{"compound": "GeO (germanium monoxide)", "space_group": "Pca2₁, orthorhombic", "system": "substitutional Al impurity at the Ge site", "method": "ML-HSE06", "remark": "further charges may be stable", "transition level below conduction band (0/-1) [eV]": 1.4}